silver(001) coating on Hf-ended hafnium diboride (0001) (aluminium diboride type); ML-r²SCAN+rVV10 (remark: this method failed a lab check); adhesion work (no more than twice the surface energy of the metal): 2.60 J/m2
aluminum(001) coating on lithium oxide (110) (antifluorite type); ML-r²SCAN+rVV10 (remark: this method failed a lab check); adhesion work (no more than twice the surface energy of the metal): 1.14 J/m2
CuAu(101) coating on lanthanum aluminate (10−14) (rhombohedral perovskite type); ML-r²SCAN+rVV10 (remark: this method failed a lab check); adhesion work (no more than twice the surface energy of the metal): 0.99 J/m2
rhodium(001) coating on dimolybdenum nitride (101) (anti-anatase type); ML-r²SCAN+rVV10 (remark: this method failed a lab check); adhesion work (no more than twice the surface energy of the metal): 4.30 J/m2